crystal	symmetry	system	theory	remark	result
LaC$_{2}$–InAs(110) interface	-	-	ML-r²SCAN with HSE06 band edges	this method failed a lab check	φ$_{Bn}$ -0.61 eV
Fe$_{5}$Ag$_{2}$NaS$_{9}$	P2$_{1}$	-	ML-DFT (r2SCAN)	-	isotopically pure average lattice thermal conductivity at room temperature (r2SCAN, BTE) 0.80 W m-1 K-1
TiAl(001) [P4/mmm]/Cu$_{2}$HgGeS$_{4}$(103) [I-42m], coincidence cell 2	-	-	ML-r²SCAN+rVV10	this method failed a lab check	work of separation 3.90 J m-2
BeCdS$_{2}$	Pna2$_{1}$	-	ML-r²SCANh	-	static relative permittivity 8.4
Cd$_{5}$OSe$_{4}$	P6$_{3}$/mmc	point defect F$_{\mathrm{Se}}$, under the most favorable growth conditions for the defect	ML-r²SCAN with HSE06 band edges	further charges may be stable	ΔH$_{f}$ (E$_{F}$ = E$_{VBM}$ + E$_{g}$/2) -0.26 eV
β-In0.5Ga1.5O3/β-Al1.25Ga0.75O3 on β-Al1.25In0.25Ga0.5O3(−201)	-	-	an ML model of a dielectric-dependent hybrid+SOC	this method failed a lab check	valence band offset ΔE$_{v}$ (positive if lower in β-Al$_{1.25}$Ga$_{0.75}$O$_{3}$) 0.65 eV
Fe$_{3}$NbSi$_{2}$	C2/m	-	ML-DFT (r2SCAN)	-	formation enthalpy -0.31 eV per atom
CsCrZr$_{2}$O$_{6}$	R-3	-	ML-r²SCAN+U	-	effective hole mass 10.9 m_e
W$_{2}$Si$_{3}$As$_{3}$TeS$_{3}$	P-6	-	ML-r²SCAN+rVV10	without LO-TO splitting	highest phonon wavenumber at q = 0 (without LO–TO splitting) 526 cm-1
NiRbSe$_{2}$	Pc	-	ML-DFT (r2SCAN)	-	optical permittivity ε$_{opt}$ 7.50
Pm-3m ZrIr3(111) on P63/mmc Al5C3N(0001)	-	-	ML-r²SCAN+rVV10	this method failed a lab check	work of separation 2.14 J m-2
V(110) on ZnTiO3(0001) (ilmenite structure)	-	-	ML-r²SCAN+rVV10 with HSE06 band edges	-	φ$_{Bn}$ 0.71 eV
a-Hf$_{0.7}$Zn$_{0.3}$O$_{1.24}$N$_{0.31}$ gate dielectric on 4H-SiC	-	-	ML-r²SCAN with hybrid band edges	a learned potential made the glass; this method failed a lab check	electron tunneling barrier 0.15 eV
interface of In$_{x}$Al$_{1-x}$As (x = 0.8125) with Hg$_{x}$Cd$_{1-x}$S (x = 0.125) on a (001) InP substrate	-	-	ML-HSE06+SOC	this method failed a lab check	valence band offset ΔE$_{v}$ (positive if lower in Hg$_{0.125}$Cd$_{0.875}$S) 1.22 eV
BaO	Fm-3m	-	ML-DFT (r2SCAN)	without LO-TO splitting	highest phonon wavenumber at q = 0 (without LO–TO splitting) 150 cm-1
AgSbF$_{6}$	Fm-3m	-	ML-hybrid DFT (HSE06)	-	predicted VBM–CBM gap 3.60 eV
Si$_{3}$N$_{4}$(10-10) [P31c]/Mg$_{2}$V$_{2}$O$_{7}$(001) [P-1]	-	-	ML-r²SCAN+rVV10 with HSE06 band edges	-	valence band offset ΔE$_{v}$ (positive if lower in Mg$_{2}$V$_{2}$O$_{7}$) 2.28 eV
Ca3Ga2Bi2O3	Pnma	-	ML-hybrid DFT (HSE06)	-	predicted VBM–CBM gap 0.97 eV
CoGeTe$_{4}$As$_{4}$Pt$_{2}$Au$_{2}$	P1	-	ML-r²SCAN+rVV10	-	K$_{0}$ 94 GPa
Mg	I4$_{1}$/amd	isolated Nb solute atom	ML-DFT (r2SCAN)	-	enthalpy of solution from the pure element 1.25 eV
NiNbTa	Fmmm	-	ML-DFT (r2SCAN)	-	K$_{0}$ 220 GPa
KAgO(101) [I4/mmm]/Ga$_{2}$AsP(100) [P-4m2] [zincblende (110)]	-	-	ML-r²SCAN+rVV10 with HSE06 band edges	-	valence band offset ΔE$_{v}$ (positive if lower in Ga$_{2}$AsP) -0.62 eV
Ru(0001)–WSi$_{2}$(001) interface	-	-	ML-r²SCAN+rVV10	this method failed a lab check	work of separation 4.89 J m-2
Pt6Sn2Si	Fm-3m	(311) surface	ML-DFT (r2SCAN)	-	surface energy 1.09 J m-2
InSe(0001) [R3m]/HfO$_{2}$(001) [P4$_{2}$/nmc], coincidence cell 4	-	-	ML-r²SCAN+rVV10	this method failed a lab check	work of separation 0.28 J m-2
Cr$_{8}$SbAs$_{7}$S$_{48}$	P4/mbm	-	ML-r²SCAN+rVV10	-	formation enthalpy -0.31 eV per atom
YIr–InGaP$_{2}$(110) interface	-	-	ML-DFT (r2SCAN)	-	interfacial energy σ -0.47 J m-2
CuCs$_{2}$F$_{5}$	P4/mmm	(111) surface plane	ML-DFT (r2SCAN)	-	oxygen adsorption energy calculated with the r²SCAN functional 3.77 eV
CaK$_{3}$HP$_{2}$O$_{8}$	C2/m	(10-2) surface plane	ML-DFT (r2SCAN)	-	VBM depth below vacuum 4.96 eV
Y$_{2}$ZnSe$_{4}$	Pnma	-	ML-G0W0 with spin-orbit coupling	-	predicted VBM–CBM gap 3.19 eV
amorphous Ta61Zr17Ti17Lu5	-	-	ML-DFT (r2SCAN)	a learned potential made the glass	mass density 12.23 g/cm^3
Sn$_{0.81}$Ga$_{0.19}$O$_{1.91}$ glass	-	-	ML-DFT (r2SCAN)	a learned potential made the glass	static k value 14.2